Q: What does ML-DFT (r2SCAN) give for Y2CuIn5 [I4/mmm]?
A: The magnetization M is 0.000 Bohr magnetons per atom.